Formula; Functional; Unrelaxed work of separation W_sep [J m⁻²]
Rh (111)/monolayer ZrSe2 junction; ML-r2SCAN+rVV10; 1.57
TiS2/monolayer WS2 junction; ML-r2SCAN+rVV10; 0.28
Rh (111)/monolayer ZrSe3 junction; ML-r2SCAN+rVV10; 2.16
NbN (100)/monolayer PdS2 junction; ML-r2SCAN+rVV10; 2.51
monolayer MoTe2 on Tl(10-10); ML-r2SCAN+rVV10; 0.43
TaS2/monolayer MoTe2 junction; ML-r2SCAN+rVV10; 0.36
monolayer PdS2 on Os(0001); ML-r2SCAN+rVV10; 2.79
monolayer ZrNCl on Zn(0001); ML-r2SCAN+rVV10; 0.31
graphite/monolayer MoSSe (S side down) junction; ML-r2SCAN+rVV10; 0.33
Mo (100)/monolayer MoSSe (S side down) junction; ML-r2SCAN+rVV10; 2.81
monolayer GeS on IrTe2; ML-r2SCAN+rVV10; 0.34
monolayer ZrSe3 on NbSe2; ML-r2SCAN+rVV10; 0.30
monolayer MoTe2 on ZrSiTe; ML-r2SCAN+rVV10; 0.29
Ru (0001)/monolayer WSSe (Se side down) junction; ML-r2SCAN+rVV10; 1.27
monolayer GaTe on Ag(111); ML-r2SCAN+rVV10; 0.62
monolayer ZrS2 on Mg(0001); ML-r2SCAN+rVV10; 1.10
Bi (01-12)/monolayer SnS junction; ML-r2SCAN+rVV10; 0.43
RhTe2/monolayer MoS2 junction; ML-r2SCAN+rVV10; 0.31
TiN (110)/monolayer MoSe2 junction; ML-r2SCAN+rVV10; 1.19
TiN (100)/monolayer PdSe2 junction; ML-r2SCAN+rVV10; 1.42
TaSe2/monolayer SnSe junction; ML-r2SCAN+rVV10; 0.42
monolayer MoSSe (S side down) on TiN(100); ML-r2SCAN+rVV10; 0.82
Au (110)/monolayer BiOCl junction; ML-r2SCAN+rVV10; 0.44
PtTe/monolayer BiOCl junction; ML-r2SCAN+rVV10; 0.23